These calculated values have been blurred a little, so none is exact.

The approximate HSE06 hybrid DFT result for the metastable transition level below conduction band (0/-1) of Mg on Hf's site next to interstitial H in monoclinic HfO2 (P21/c) is 5.32 eV.
Q: What is the approximate HSE06 hybrid DFT metastable transition level below conduction band (+1/0) for O on N's site in Si2N2O (Cmc21)? A: 2.14 eV.
The metastable transition level below conduction band (+3/+2) for the vacancy–nitrogen complex (V_{Mg}–N_{O}) in magnesia (remark: N_O–v_Mg(+3) can rearrange into a lower defect; N_O–v_Mg can rearrange into a lower defect), according to approximate HSE06 hybrid DFT, is about 5.57 eV.
In the case of N on O's site next to a vacancy of Zn in InGaZnO4 (P2/m, an ordered alloy) (remark: the host may rearrange around N_O–v_Zn(+5); N_O–v_Zn(+5) may not be converged; N_O–v_Zn can rearrange into a lower defect), the metastable transition level below conduction band (+5/+4) from approximate HSE06 hybrid DFT is 2.1 eV.
Note that the approximate HSE06 hybrid DFT metastable transition level below conduction band (+1/0) for the vacancy–oxygen complex (V_{P}–O_{P}) in gallium(III) phosphide (remark: the host may rearrange around O_P–v_P(0); O_P–v_P can rearrange into a lower defect) is 1.73 eV.
Within approximate HSE06 hybrid DFT, the metastable transition level below conduction band (-3/-4) for Mg on Hf's site next to Mg on Hf's site in HfO2 (Pca21) (remark: Mg_Hf–Mg_Hf(-4) may not be converged) comes to 3.88 eV.
The approximate HSE06 hybrid DFT metastable transition level below conduction band (+1/0) for the tantalum–silicon complex (Ta_{Hf}–Si_{Hf}) in monoclinic HZO (Pc, an ordered alloy) is about 0.46 eV.
We consider the hydrogen–carbon complex (Hᵢ–C_{O}) in monoclinic HZO (Pc, an ordered alloy), for which the approximate HSE06 hybrid DFT metastable transition level below conduction band (+1/0) is 2.6 eV.
For the oxygen–silicon complex (Oᵢ–Si_{Al}) in alpha-aluminium oxide (R-3c), approximate HSE06 hybrid DFT gives the metastable transition level below conduction band (-2/-3) as about 0.6 eV.
The approximate HSE06 hybrid DFT metastable transition level below conduction band (+2/+1) for C on O's site next to La on Zr's site in HfZrO4 (Pc, an ordered alloy) is about 2.81 eV.
As for Al on Sn's site next to N on O's site in rutile SnO2 (P42/mnm), the metastable transition level below conduction band (+2/+1) with approximate HSE06 hybrid DFT comes out at about 0.87 eV.
Result for Be on Ga's site next to a vacancy of N in wurtzite GaN (P63mc), approximate HSE06 hybrid DFT level, metastable transition level below conduction band (+2/+1): 1.92 eV.
Density functional theory with approximate HSE06 hybrid DFT puts the metastable transition level below conduction band (0/-1) for the germanium–chlorine complex (Ge_{Zr}–Cl_{O}) in baddeleyite (zirconium oxide) at about 1.7 eV.
The metastable transition level below conduction band (+3/+2) for the nitrogen–magnesium complex (N_{O}–Mg_{In}) in bixbyite indium sesquioxide, according to approximate HSE06 hybrid DFT, is about 2.14 eV.
In the approximate HSE06 hybrid DFT description of the titanium–gallium complex (Ti_{Al}–Ga_{Al}) in α-aluminium oxide (R-3c), the metastable transition level below conduction band (-2/-3) is about 0.2 eV.
